Compound & Method & Interfacial energy γ [J/m2] \\
\hline
Rh2Ge on SiGe(001) & ML-r²SCAN & -0.09 \\
4H-SiC (000$\bar{1}$) contacted by Zr$_{3}$Co & ML-r²SCAN & 0.60 \\
c-BN (001) contacted by Pd$_{2}$Si & ML-r²SCAN & 4.70 \\
TaB2 on ZnO(10-10) & ML-r²SCAN & 0.36 \\